The numbers that follow are not calculations or measurements: all are machine-learned estimates of what the specified method would give. Some random noise has been added.

For the nearest-neighbour pair of an interstitial Al atom and Li at a site normally held by Zn in zinc-blende ZnS, estimated HSE06 gives the binding energy (cost of moving the two defects far apart, all species neutral) as 4.5 eV.
Question: For a defect pair in zinc-blende GaAs with the H_i defect next to a single H interstitial (remark: all defects neutral), what is the pair binding energy in estimated HSE06? Answer: about 2.4 eV.
Estimated HSE06 puts the association energy (energy released on pairing, with all species neutral) for F substituting for N directly beside the Al interstitial in GaN at about 0.77 eV.
Estimated HSE06 puts the pair binding energy (energy of the isolated neutral defects minus that of the neutral pair) for bulk 2H-WSe2 containing one Sb atom in place of a host W atom and the H_Se substitutional defect as nearest neighbours at about 1.7 eV.
The estimated HSE06 value of the pair binding strength (energy by which the neutral pair lies below its separate neutral constituents) for an interstitial Mo atom next to substitutional W on the Hf site in HfSiO4 (I41/amd) is 5.6 eV.
At the estimated HSE06 level, the association energy (energy released on pairing, with all species neutral) for interstitial Mo directly beside Nb at an interstitial site in LaAlO3 is about 2.6 eV.
What does estimated HSE06 give for the binding energy of H at a site normally held by Se paired with substitutional Cd on the W site at nearest-neighbour distance in bulk 2H-WSe2 (remark: all defects neutral)? 1.56 eV.
The value we adopt for the estimated HSE06 binding energy (energy released when two neutral defects form a neutral pair) of a pair of adjacent defects in CaF2 (Fm-3m) comprising Ge at a site normally held by Ca and a vacant Ca site is 6.8 eV.
